Surrogate-model predictions

compound; symmetry; system; theory; remark; result
monoclinic HfO2; No. 14; vanadium at an interstitial site adjacent to substitutional yttrium on the hafnium site; ML-predicted HSE06; -; complex binding energy for n-type limit, E_F = E_c (positive if bound) -0.16 eV
4H-SiC; P63mc; P on Si's site next to interstitial Co; ML-HSE06; shallow levels aren't counted; (+2/+3) thermodynamic transition level above the valence band edge 0 eV
monoclinic ZrO2; -; sodium at an interstitial site adjacent to substitutional germanium on the zirconium site; ML-estimated HSE06; -; complex binding energy for Ge_Zr (q = -2) + Na_i (q = +1) -> (Ge_Zr–Na_i) (q = -1) (positive if bound) 0.82 eV